Output of a DFT surrogate for possibly hypothetical materials (not first-principles results).

Compound & Space group & Case & Theory & Remark & Result \\
\hline
hexagonal chromium aluminum carbide (0001) on top of cubic beryllium sulfide (110) & - & - & ML-r2SCAN+rVV10 with HSE06 band edges & this method failed a lab check & Schottky barrier to the conduction band 1.2 eV \\
tetragonal Cu$_{2}$HgGeS$_{4}$ & I$\bar{4}$2m & - & ML-DFT-r2SCAN & - & α$_{V}$/3 at 300 K 10 ×10⁻⁶ K⁻¹ \\
iron(110)/Sr-ended strontium hafnate (101) (orthorhombic perovskite type) & - & - & ML-r2SCAN+rVV10 with HSE06 band edges & - & Schottky barrier to the conduction band 2.0 eV \\
rhombohedral Ca$_{2}$AsI(10$\bar{1}$4) with a half-Heusler ZrCoBi(110) overlayer & - & - & ML-r2SCAN+rVV10 with HSE06 band edges & - & valence band offset (ZrCoBi relative to Ca$_{2}$AsI) 0.8 eV \\
bcc niobium(111) on top of rhombohedral indium fluoride (01$\bar{1}$2) & - & - & ML-r2SCAN+rVV10 with HSE06 band edges & this method failed a lab check & Schottky barrier to the conduction band 0.2 eV \\
Bi3PdTe2Se2 & Cmm2 & - & ML-r2SCAN+rVV10 & without LO-TO splitting & ω$_{max}$(Γ) 170 cm⁻¹ \\
β-(Al$_{x}$Ga$_{1-x}$)$_{2}$O$_{3}$ (x = 0.25)/β-Al$_{x}$In$_{1-x}$GaO$_{3}$ (x = 0.5) interface, coherently strained to (001)-oriented β-In$_{0.5}$Ga$_{1.5}$O$_{3}$ & - & - & an ML model of a dielectric-dependent hybrid with spin–orbit coupling & this method failed a lab check & valence band offset (β-Al$_{0.5}$Ga$_{1.5}$O$_{3}$ relative to β-Al$_{0.5}$In$_{0.5}$GaO$_{3}$) -0.1 eV \\
ScNTe & Pnma & (210) surface & ML-r2SCAN+rVV10 & - & valence band maximum below the vacuum level 4.7 eV \\
tetragonal AgPbOBr & P4/nmm & - & ML-HSE06, on the structure from r2SCAN & - & high-frequency dielectric constant ε$_{∞}$ 5.2 \\
P63/mmc La(0001) on Pnma Sr2Si(010) & - & - & ML-r2SCAN+rVV10 & this method failed a lab check & interfacial work of separation 1.3 J/m^2 \\
Co3Bi4O6F6 & R3 & - & ML-r2SCAN+U and HSE06 & - & high-frequency dielectric constant ε$_{∞}$ 4.1 \\
rhombohedral Ba$_{2}$Ag$_{2}$Se$_{3}$ & R$\bar{3}$m & - & ML-r2SCAN+rVV10 & without LO-TO splitting & ω$_{max}$(Γ) 159 cm⁻¹ \\
cubic zirconia(111) on orthorhombic lanthanum ferrite (110), coincidence cell 3 & - & - & ML-r2SCAN+rVV10 & this method failed a lab check & interfacial work of separation 1.6 J/m^2 \\
rhombohedral bismuth ferrite (10$\bar{1}$7) & R$\bar{3}$ & from the bulk band edges & ML-r2SCAN+U & - & valence band maximum below the vacuum level 5.5 eV \\
orthorhombic GdTiSiO$_{5}$ & Pbam & - & ML-r2SCAN+U+rVV10 & - & conduction-band effective mass 6 m_e \\
hexagonal Tl$_{2}$Br (0001) & P6$_{3}$/mmc & - & ML-r2SCAN+rVV10 & - & surface formation energy 0.3 J/m^2 \\